A fitted model's guesses for real and hypothetical materials (not simulated directly):

| Formula | Space group | Case | Functional | Remark | Result |
|---|---|---|---|---|---|
| LiNaCsSb | P21/m | (100) slab, from the bulk band edges | ML-HSE | - | ionization potential 2.03 eV |
| Sc6Hf2Ba10Se23 | P-6c2 | - | ML-r²SCAN+rVV10 | - | ΔEf -2.12 eV/atom |
| InP/In0.0625Al0.625Ga0.3125As on GaAs(001) | - | - | ML-HSE06 + SOC | this method failed a lab check | valence band offset ΔEv (positive if lower in In0.0625Al0.625Ga0.3125As) 0.01 eV |
| Ge0.25Si0.75/Si0.40625Ge0.5625Sn0.03125 heterojunction on Si0.09375Ge0.90625(001) | - | - | ML-HSE06 + SOC | this method failed a lab check | conduction band offset ΔEc (positive if lower in Si0.75Ge0.25) 0.38 eV |
| ScMo | P4/nmm | (001) surface | ML-r²SCAN | - | γ_surf 0.81 J m⁻² |
| amorphous Ge57S7Te20Se16 | - | - | ML-r²SCAN with HSE06's shift | a learned potential made the glass; this method failed a lab check | predicted optical band gap Eg from the Tauc plot 0.45 eV |
| Ga5Ir6Mg | Cmmm | - | ML-r²SCAN | - | ΔEf -0.51 eV/atom |
| Be2BPN4 | P21/c | - | ML-r²SCAN | - | valence-band hole effective mass 1.23 m_e |
| KSbSe2 | C2/c | (001) slab | ML-r²SCAN+rVV10 | - | ionization potential 4.81 eV |
| cobalt diphosphide | P21/c | sulfur substitutional on phosphorus (S_{P}) | ML-HSE | further charges may be stable | trap level Et − Ev (0/+) 0.66 eV |
| Pd5Mg2P | Pbam | neutral phosphorus vacancy (V_{P}), phosphorus-rich environment | ML-r²SCAN | - | E_f 2.10 eV |
| Ga2MnTi6 | P-62m | - | ML-r²SCAN | - | ΔEf -0.29 eV/atom |